Rough figures, taken from calculations and perturbed at random

[approximate HSE06] HfO2 (Pca21), C on O's site next to F on O's site (remark: the host may rearrange around C_O–F_O(+5); C_O–F_O(+5) may not be converged; the host may rearrange around C_O(+4)): pairing energy (> 0 is attractive) for C_O⁺⁴ + F_O⁺¹ → (C_O-F_O)⁺⁵ = -0.32 eV
[approximate HSE06] tetragonal hafnium(IV) silicate (HfSiO₄) (I4₁/amd, no. 141), Ti_Hf-P_Si associate (remark: P_Si–Ti_Hf(-5) may not be converged; some electrons of P_Si(-3) may be the host's own): pairing energy (> 0 is attractive) for P_Si⁻³ + Ti_Hf⁻² → (P_Si-Ti_Hf)⁻⁵ = -0.77 eV
[approximate HSE06] wurtzite gallium mononitride (P6₃mc, no. 186), Si_Ga-C_N associate: pairing energy (> 0 is attractive) for neutral pair from neutral constituents = 2.99 eV
[approximate HSE06] monoclinic indium gallium zinc oxide (InGaZnO₄) (P2/m, no. 10), Mg_Zn-Li_Zn associate, long-range-ordered alloy: pairing energy (> 0 is attractive) for neutral pair from neutral constituents = 0.31 eV